Estimated by a model fitted to DFT

Crystal  Theory  Remark  Result
orthorhombic TaNi3 (001) on orthorhombic AlGaN2 (010) [wurtzite (10-10)]  ML-predicted r2SCAN+rVV10  this method failed a lab check: work of separation  work of separation (WoS) 2.81 J m-2
cubic Fe (100) on rhombohedral ScBO3 (10-11)  ML-predicted r2SCAN+rVV10  this method failed a lab check: work of separation  work of separation (WoS) 0.67 J m-2
P63/mmc Mg(10-11) on P42/mnm TiO2(100)  ML-predicted r2SCAN+rVV10  this method failed a lab check: work of separation  work of separation (WoS) 1.41 J m-2
α-Al (110) on cubic Ge (111)  ML-predicted r2SCAN+rVV10  this method failed a lab check: work of separation  work of separation (WoS) 1.72 J m-2
Ce(111) on NbC(001) (rock salt structure)  ML-predicted r2SCAN+rVV10  this method has passed no lab check, and failed one on pairs that react  interfacial cleavage energy 2.5 J m-2
Fd-3m SrPd2(100) on P6/mmm ThNi2(10-10)  ML-predicted r2SCAN+rVV10  -  work of separation (WoS) 3.36 J m-2
Ni2B (112) with a Pt3Sn (111) overlayer  ML-predicted r2SCAN+rVV10  this method has passed no lab check, and failed one on pairs that react  interfacial cleavage energy 3.46 J m-2
P-3m1 CaMg2N2(10-11) on P4/mmm K2PdCl4(001)  ML-predicted r2SCAN+rVV10  -  work of separation (WoS) 0.58 J m-2